| compound | space group | method | sunlight absorbed by an opaque piece [%] |
|---|---|---|---|
| cubic Ba4Cu3O9Y | Pm-3n, cubic | ML-r2SCAN | 75.3 |
| La2PtO5 | I4/mcm | ML-r2SCAN | 80.5 |
| orthorhombic Al8Fe2Rh3Ru3 | Cmmm, orthorhombic | ML-r2SCAN | 46.6 |
| tetragonal CoMoTi10 | P4/mmm, tetragonal | ML-r2SCAN | 40.3 |